Surrogate-model predictions for possibly hypothetical materials:

Compound & Method & Band offset VBM(Bi$_2$GeO$_5$) − VBM(ZnO) [eV] \\
\hline
Cmc21 Bi2GeO5(110) on P63mc ZnO(10-10) & ML-r2SCAN+rVV10 with HSE06 band edges & -0.18 \\